Surrogate-model predictions

| Formula | Method | Remark | Result |
|---|---|---|---|
| tetragonal Pd<sub>4</sub>S(001) deposited on cubic C(100) | ML-predicted r²SCAN+rVV10 | this method failed a lab check: work of separation | interface separation energy 3.4 J m⁻² |
| face-centered cubic Pb(100) deposited on hexagonal WN(0001) | ML-predicted r²SCAN+rVV10 | - | interface separation energy 2.8 J m⁻² |
| F-43m SiGe(110) on Fm-3m Mg2Si(111) | ML-predicted r²SCAN+rVV10 | - | interface separation energy 1.1 J m⁻² |
| rhombohedral Ag<sub>3</sub>AsSe<sub>3</sub>(11-20) deposited on hexagonal WSe<sub>2</sub>(0001) | ML-predicted r²SCAN+rVV10 | - | interface separation energy 0.3 J m⁻² |
| cubic GaAs(110) deposited on cubic ZnAl<sub>2</sub>O<sub>4</sub>(110) | ML-predicted r²SCAN+rVV10 | - | interface separation energy 1.2 J m⁻² |
| cubic TaN(100) deposited on tetragonal HgI<sub>2</sub>(001) | ML-predicted r²SCAN+rVV10 | this method failed a lab check: work of separation | interface separation energy 0.8 J m⁻² |
| chalcopyrite MgGeP<sub>2</sub>(001) deposited on hexagonal CuScO<sub>2</sub>(11-20) | ML-predicted r²SCAN+rVV10 | - | interface separation energy 1.5 J m⁻² |
| rutile-type IrO<sub>2</sub>(100) deposited on cubic InAs(110) | ML-predicted r²SCAN+rVV10 | this method failed a lab check: work of separation | interface separation energy 1.9 J m⁻² |
| orthorhombic AgCuS(010) deposited on β-ThCl<sub>4</sub>(100) | ML-predicted r²SCAN+rVV10 | - | interface separation energy 0.5 J m⁻² |
| Hf(0001) on NbC(110) (rock salt structure) | ML-predicted r²SCAN+rVV10 | this method has passed no lab check, and failed one on pairs that react | work of interfacial separation per unit area 5 J m⁻² |
| cubic Ta<sub>3</sub>Al<sub>2</sub>C(100) deposited on tetragonal MoB(001) | ML-predicted r²SCAN+rVV10 | - | interface separation energy 4.4 J m⁻² |
| hexagonal MnAs(10-10) deposited on tetragonal BaSrTi<sub>2</sub>O<sub>6</sub>(110) [perovskite (100)] | ML-predicted r²SCAN+rVV10 | this method failed a lab check: work of separation | interface separation energy 0.7 J m⁻² |
| cubic RuTe<sub>2</sub>(100) deposited on tetragonal AgLaOS(001) | ML-predicted r²SCAN+rVV10 | - | interface separation energy 1 J m⁻² |
| tetragonal Hf<sub>3</sub>Si<sub>2</sub>(110) deposited on D8m W<sub>5</sub>Si<sub>3</sub>(101) | ML-predicted r²SCAN+rVV10 | - | interface separation energy 4.9 J m⁻² |
| Ni(001)/rock salt-structured HfN(110) interface | ML-predicted r²SCAN+rVV10 | this method has passed no lab check, and failed one on pairs that react | work of interfacial separation per unit area 4 J m⁻² |
| orthorhombic MgSiN<sub>2</sub>(100) deposited on orthorhombic Na<sub>2</sub>PtO<sub>2</sub>(011) | ML-predicted r²SCAN+rVV10 | - | interface separation energy 1.7 J m⁻² |
| orthorhombic CdP<sub>2</sub>(100) deposited on orthorhombic ZnAs(100) | ML-predicted r²SCAN+rVV10 | - | interface separation energy 0.8 J m⁻² |
| C49 HfGe<sub>2</sub>(021) deposited on trigonal Sb<sub>2</sub>Te(0001) | ML-predicted r²SCAN+rVV10 | - | interface separation energy 0.7 J m⁻² |
| CsCl-type TiTc(100) deposited on orthorhombic Ag<sub>3</sub>Sn(001) | ML-predicted r²SCAN+rVV10 | - | interface separation energy 3.4 J m⁻² |
| cubic Ba<sub>2</sub>MgWO<sub>6</sub>(111) deposited on cubic Ge(110) | ML-predicted r²SCAN+rVV10 | - | interface separation energy 0.9 J m⁻² |
| Cd(0001) on ScB2(10−11) (aluminium diboride structure) | ML-predicted r²SCAN+rVV10 | this method has passed no lab check, and failed one on pairs that react | work of interfacial separation per unit area 1.6 J m⁻² |
| Pm-3m HoHg(110) on Pbcn W2C(010) | ML-predicted r²SCAN+rVV10 | - | interface separation energy 3.6 J m⁻² |
| tetragonal SrHCl(001) deposited on hexagonal InGaO<sub>3</sub>(11-20) | ML-predicted r²SCAN+rVV10 | - | interface separation energy 0.8 J m⁻² |
| body-centered cubic Li(110) deposited on cubic Si(111) | ML-predicted r²SCAN+rVV10 | this method failed a lab check: work of separation | interface separation energy 2.5 J m⁻² |